README: all listed values are machine-learned estimates of what the stated method would give and should not be cited as calculations or measurements. Some random noise has been added.

For a system consisting of a nearest-neighbor Cl_i–P_O pair in anatase (TiO2), the ML-predicted HSE06 pair binding energy (neutral defects, isolated defects minus complex) is 2.6 eV.
Within ML-predicted HSE06, the binding energy (positive if they attract) (between neutral defects) for a defect pair of Mo in an interstitial position and Pd in an interstitial position in zinc-blende GaSb comes to about 0.8 eV.
For a single chromium interstitial at the interface between a-Ta₀.₇Ga₀.₃O₂.₂ and Si(100) (remark: an idealized interface; a learned potential made the glass), the ML-predicted r2SCAN best-site segregation energy (interface minus semiconductor interior) is -0.5 eV.
For a system consisting of the Al_N–Tiᵢ center in sinoite (disilicon dinitride oxide), the ML-predicted HSE06 binding energy (positive if they attract) (between neutral defects) is 3.19 eV.
The interface segregation energy (lowest-energy interface site minus semiconductor bulk site) for interstitial sulfur sitting between the ScGe film and the Ge(111) surface (remark: an idealized interface), according to ML-predicted r2SCAN, is about -1.88 eV.
